Estimates, from a fitted model

# ML-estimated bulk modulus [GPa]; ML-estimated shear modulus [GPa]
Al2BaY2O7, 152 91
NiGa2AlH11, 17.7 11.8
MnS1.6O0.4, 64 33.1
LaO2, 146 61
Y2GeTe, 62 40.3
VAuMo, 207 80
PtMg, 134 60
Si0.88Al0.12O1.984H0.019, 76 46.4
MnC2Sb2, 33.4 21.0
As2Hg3, 42.9 14.5
Ir0.1Pd1.9Mo3N, 330 122
InZrNdTe5, 38.1 21.2
O4C, 7.8 6.2
Al3PrK2, 28.8 15.4
VTmS4, 58 22.9
monoclinic yttrium disulfide [No. 12], 80 34.2
Ta0.85Zr0.15C0.99, 321 219
Ta2MgPb3O9, 111 62
HfMoFe [P63/mmc], 181 71
Cu3SmLa3S7, 73 37.5
V5O2, 228 97
Pd5Co3, 183 68
BaTiCo2Ge4O13, 111 49.4
CaTi0.94Si1.06O5, 124 72
PbAu2C4N4, 19.1 10.6
NiMn2, 105 67
GdNa18Cl3O21, 46.2 22.3
ZnLaO3, 145 61
Al0.21Ga0.79PO4, 40.1 29.0
Sr0.23Sm0.77MnO3, 167 80
tetragonal Sr2LiO2Cu2Te0.3Se1.7 [No. 139], 63 35.6
CuGe2Pt3, 176 46.2